Ba4Ag3Au (Pm) by ML-DFT (r2SCAN) -> plasma frequency 2.61 eV
Ba3MgZn3In6Pd (I4mm) by ML-r2SCAN+rVV10 -> plasma frequency 4.37 eV
HfRuC4 (Pbam) by ML-DFT (r2SCAN) -> plasma frequency 3.08 eV
MnFeB (Cmcm) by ML-DFT (r2SCAN) -> plasma frequency 4.17 eV
SrCo2GeP (I4mm) by ML-DFT (r2SCAN) -> plasma frequency 3.65 eV
Y6Sr2SeS3 (C2/m) by ML-r2SCAN+rVV10 -> plasma frequency 1.95 eV
MnRh6Ga (P4/mmm) by ML-DFT (r2SCAN) -> plasma frequency 3.98 eV
Sc15RhC8 (P3m1) by ML-DFT (r2SCAN) -> plasma frequency 1.45 eV